Rough figures, taken from calculations and perturbed at random.

According to approximate HSE06, the binding energy of the complex (energy released on pairing) for n-type limit, EF = Ec for a complex of the O self-interstitial and an Al atom occupying a La lattice site in hexagonal La2O3 equals about 0.0 eV.
For the unrelaxed W_sep of crystalline MoTaN2/ZrO2, with 2 interfacial O atoms per nm² (remark: a learned potential made the glass), approximate r2SCAN yields 3.9 J/m².
In the case of a bilayer with InSe on top of Bi2Te2S, the conduction band offset of the top layer with respect to the bottom layer from approximate r²SCAN+rVV10 with HSE06 band edges is 0.67 eV.
The approximate HSE06 value of the metastable (3+/2+) CTL below the CBM for a complex of a N vacancy defect and a P atom occupying a N lattice site in GaN is about 2.9 eV.
Next is C on O's site next to Ga on Al's site in α-Al2O3 (R-3c), where approximate r2SCAN puts the (3+/2+) CTL above the VBM at about 1.33 eV.
Our approximate r²SCAN with HSE06 band edges estimate of the p-type Schottky barrier for Al in contact with BeTe (110) (remark: this method failed a lab check: a barrier's change between two contacts on one III–V crystal; this method failed a lab check: a barrier's change between two nitrides or other such compounds on Si or Ge) is 0.80 eV.
With approximate r2SCAN, the dopant energy at the interface relative to that in bulk In0.5Ga0.5As for substitutional Sn on the Ga or In site at the In0.5Ga0.5As/InP(001) heterointerface (1.43×10¹⁴ atoms/cm²) is 0.0 eV.
For the (1-/3-) CTL above the VBM for a complex of a Li atom occupying an Al lattice site and a Ge atom occupying an Al lattice site in AlN (remark: at or just beyond a band edge in HSE06), the approximate r2SCAN value is about 4.66 eV.
